Q: What does ML-DFT (r2SCAN) give for Sc2In8Al (space group P4/mmm)?
A: The longitudinal sound velocity is 3.4 km s⁻¹.

Task: estimate the ML-DFT (r2SCAN) result for SrSiAs2 (space group Pna21).
Answer: longitudinal sound velocity 4.2 km s⁻¹